Learned estimates of DFT results for materials that may not exist (not calculations).

compound & theory & remark & gate electrode EWF [eV] \\
\hline
crystalline AgIr on top of a-Al$_{2}$O$_{3}$ & ML-r²SCAN & a learned potential made the glass; this method failed a lab check & 4.73 \\
Ag3Au on amorphous HfO2 & ML-r²SCAN & a learned potential made the glass; this method failed a lab check & 4.19 \\
crystalline Tc$_{3}$Mg on top of a-ZrO$_{2}$, with 4.5 interfacial O atoms per nm² & ML-r²SCAN & a learned potential made the glass; this method failed a lab check & 4.08 \\
Ni$_{3}$Pt on top of a-Al$_{2}$O$_{3}$ & ML-r²SCAN & a learned potential made the glass; this method failed a lab check & 4.69 \\
largely disordered IrLu on top of a-HfO$_{2}$, with 4.5 interfacial O atoms per nm² & ML-r²SCAN & a learned potential made the glass; this method failed a lab check & 3.77 \\
crystalline Ti$_{3}$Zn on top of a-Al$_{2}$O$_{3}$ & ML-r²SCAN & a learned potential made the glass; this method failed a lab check & 3.76 \\
largely disordered Sr on amorphous Al2O3 & ML-r²SCAN & a learned potential made the glass; this method failed a lab check & 3.17 \\
IrHf on top of a-Al$_{2}$O$_{3}$ & ML-r²SCAN & a learned potential made the glass; this method failed a lab check & 3.89 \\
AuCu on top of a-ZrO$_{2}$ & ML-r²SCAN & a learned potential made the glass; this method failed a lab check & 4.45 \\
crystalline Pt$_{3}$Nb on top of a-Al$_{2}$O$_{3}$, with 4.5 interfacial O atoms per nm² & ML-r²SCAN & a learned potential made the glass; this method failed a lab check & 5.57 \\
Ta$_{3}$W on top of a-SiO$_{2}$ & ML-r²SCAN & a learned potential made the glass; this method failed a lab check & 4.05 \\
largely disordered WY on amorphous HfO2 with 4.5 O/nm² between them & ML-r²SCAN & a learned potential made the glass; this method failed a lab check & 3.39 \\